Machine-learning estimates, not calculations

Task: estimate the estimated HSE06 result for an arsenic atom occupying an oxygen site next to rhenium on the hafnium site in monoclinic HfO2 in P21/c.
Answer: pair binding energy at total charge -3 0.61 eV

Q: What does ML-estimated HSE06 give for a complex of In at a Zr site and Si at a Zr site in monoclinic ZrO2 (remark: shallow levels aren't counted)?
A: The ε(0/-1) referenced to the valence band edge is 0.98 eV.